Neural-network predictions for materials that may not exist (not calculations):

crystal & space group & case & functional & remark & result \\
\hline
ZnSeTe (6.25% Te)/AlAsP (6.25% P) heterojunction on a (110) GaAs substrate & - & - & ML-HSE06 + SOC & this method failed a lab check & valence-band offset (ZnSe$_{0.9375}$Te$_{0.0625}$ minus AlAs$_{0.9375}$P$_{0.0625}$) -0.33 eV \\
Mg$_{4}$PdRh & #216 & (110) slab & ML-DFT-r2SCAN & - & surface energy per unit area 1.13 J m⁻² \\
Zn4TeSeS2 & I-42m & - & ML-r2SCAN and r2SCAN+rVV10 & - & ε(0) 9.4 \\
Zr5Ge3 on ZnO(10-10) & - & - & ML-DFT-r2SCAN & - & interfacial energy σ -1.46 J m⁻² \\